Properties predicted by machine learning for possibly hypothetical materials (not simulated directly).

compound	space group	system	theory	remark	result
a-Sc₂O₃-Al₂O₃-HfO₂ (molar ratio 62.5:29.8:7.7)	-	-	ML-r2SCAN+rVV10	a learned potential made the glass	Young's modulus 141 GPa
AsBi₂GaS₆	R3, no. 146	temperature: 300	ML-r2SCAN+rVV10	-	mean lattice thermal conductivity with one isotope of each element at 300 K by the Boltzmann equation in r2SCAN 1.21 W/(m K)